Estimates for ideal, clean interfaces

Fddd TiGe2(010) on Fd-3m C(111) by surrogate r2SCAN+rVV10 (remark: this method failed a lab check: work of separation) -> work of separation W_sep 4.54 J/m2
LaH2(110) [Fm-3m]/CeO2(111) [Fm-3m] by surrogate r2SCAN+rVV10 (remark: this method failed a lab check: work of separation) -> work of separation W_sep 1.79 J/m2